It is well established that the ML-estimated energy gap of La(CrSe2)3 is 0.77 eV.

Room-temperature ML-estimated formation enthalpy of Cs2AlCuBr7: -1.48 eV per atom

Input parameters for Sr2S2CoBr2O6 [Pnnm]: ML-estimated shear modulus = 20.2 GPa

P-3m1 Ba0.01Ca0.99Mn2Sb2 has an ML-estimated coefficient of linear thermal expansion of 10 10⁻⁶/K.

One useful number: WCo0.282Al0.658 has an ML-estimated enthalpy of formation of -0.17 eV/atom.

The ML-estimated band gap of Cs3SbP3Se9, for what it's worth, is 2.01 eV.

The material of interest, Eu2GeTe4, has an ML-estimated band gap of 2.66 eV.

Table 1. Selected properties of Ni6Ta6C (Fd-3m). ML-estimated Debye temperature: 442 kelvins

The ML-estimated volume per atom of I-42m Tl2CdSnSe4 (room temperature) is 27.9 Å³.

GdZn2Sb2 sample notes — ML-estimated lattice thermal conductivity κ_L should be 2.4 W/(m K).

The ML-estimated band gap shown by Hf2Eu2O7 is 3.56 eV.

The ML-estimated Debye characteristic temperature of Cd0.95Be0.05GeAs2 takes the value 246 kelvin.

La2V is known to have a room-temperature ML-estimated rigidity modulus of 26.0 GPa.

The ML-estimated bandgap exhibited by Li0.99Na0.01BeN is 3.64 eV.

RbSm7S11's room-temperature ML-estimated bandgap is 2.78 electron volts.

The room-temperature ML-estimated band gap for Cs2AgBiBr0.9I5.1 is approximately 1.86 electron volts.